To the reader: each result here is what a machine-learned model estimates the named functional would give, not a calculation or measurement. Some random noise has been added.

For the binding energy (neutral pair from neutral constituents, > 0 is attractive) for Hf on Ge's site next to Te on Ge's site in diamond-cubic Ge (Fd-3m), the ML-DFT-HSE06 value is 1.4 eV.
For the work of adhesion (energy per area to part the interface into relaxed surfaces, leaving the impurity where the energy is lower) for copper(001) on tantalum monoboride (111) with 4.9 atoms/nm² of F between them (remark: not checked against measurements), the ML-DFT-r2SCAN value is 1.1 J/m².
ML-DFT-HSE06 | a complex of iron in an interstitial position and nitrogen in an interstitial position (Fe_i–N_i) in zinc-blende SiGe (modeled as an ordered alloy) | binding energy Eb for neutral defects (positive if bound) | 1.6 eV
When one Sb atom in place of a host Si atom in the interfacial region of a-SnO2/silicon(100) (remark: an idealized interface; a learned potential made the glass) is treated with ML-DFT-r2SCAN, the segregation energy (best interface site versus semiconductor bulk, negative values favour pile-up) is about -0.9 eV.
Modelling the Cr_i defect at the silicon(110) face beneath a layer of erbium (remark: an idealized interface) with ML-DFT-r2SCAN, one finds that the energy of segregation (dopant at the optimal interface site minus dopant in the semiconductor) is -2.1 eV.
